ZnF₂(100) with a K₂Pt(111) overlayer was studied in ML-r2SCAN+rVV10 (remark: this method failed a lab check), where its work of separation equals 0.38 J/m².
InGaP₂(001) [zincblende (100)] with a Nb₅Se₄(100) overlayer, lattice match 2 was studied in ML-r2SCAN+rVV10 (remark: this method failed a lab check), where its work of separation equals 0.58 J/m².
Hf₂Si(101) with a Na(111) overlayer was studied in ML-r2SCAN+rVV10 (remark: this method failed a lab check), where its work of separation equals 1.16 J/m².
Within ML-r2SCAN+rVV10, YNiSb(110) with a monoclinic HfZrO₄(001) [ferroelectric hafnia (100)] overlayer (remark: this method failed a lab check) is found to have a work of separation of 1.61 J/m².
Within ML-r2SCAN+rVV10, tetragonal MoO₂(101) with a TiN(100) overlayer (remark: this method failed a lab check) is found to have a work of separation of 2.56 J/m².
Within ML-r2SCAN+rVV10, YNiSb(110) with a Cs(110) overlayer (remark: this method failed a lab check) is found to have a work of separation of 0.66 J/m².
Within ML-r2SCAN+rVV10, Fd-3m MgAl2O4(111) on Pnma NaMgF3(010) (remark: this method failed a lab check) is found to have a work of separation of 1.98 J/m².
BaO(100) with a Ca₃SnO(100) overlayer was studied in ML-r2SCAN+rVV10 (remark: this method failed a lab check), where its work of separation equals 0.83 J/m².